Estimates for ideal, clean interfaces

surrogate r2SCAN+rVV10 predicts that a cubic FeNi3 (111)/tetragonal Nb3B2 (110) junction has a work of separation W_sep of 4.59 J m-2.

surrogate r2SCAN+rVV10 predicts that a hexagonal YSi2 (10-11)/hexagonal HfB2 (0001) junction has a work of separation W_sep of 3.86 J m-2.